Crystal, Symmetry, Functional, Spin splitting of the valence band [meV]
Fr2Ce2SnSe6, C2/m, ML-r²SCAN+SOC, 0.0
Br17 Cu6 H3 K4 Pd2, Imm2, ML-r²SCAN+SOC, 4.5
C8 F4 S2 Se3 Sn1, P-1, ML-r²SCAN+SOC, 0.0
Co2 Nb1 Sb2 Y1, Pm, ML-r²SCAN+SOC, 0.0